{"compound": "praseodymium stannate", "space_group": "R-3", "method": "ML-r2SCAN", "bulk elastic modulus [GPa]": 167}
{"compound": "YTiCN", "space_group": "P4/nmm", "method": "ML-r2SCAN", "bulk elastic modulus [GPa]": 191}
{"compound": "Mg14SnBi", "space_group": "Amm2", "method": "ML-r²SCAN+rVV10", "bulk elastic modulus [GPa]": 42.0}
{"compound": "TaTiIrRu", "space_group": "C2/c", "method": "ML-PBEsol", "bulk elastic modulus [GPa]": 264}